# Predictions of a model fitted to DFT

formula; symmetry; functional; result
GaRuNi2; Pmm2; ML-r²SCAN; elastic constant (C11) 369 GPa
CrPd6V2; P-1; ML-r²SCAN; largest spin moment within a sphere 3.2 μB
Sc2Ni2Zn; P4/mbm; ML-r²SCAN; permittivity at 633 nm (ε2) 18
La4Y5Ni4B15O40; P-1; ML-r2SCAN with spin–orbit coupling; conduction spin splitting coefficient α 0.000 eV Å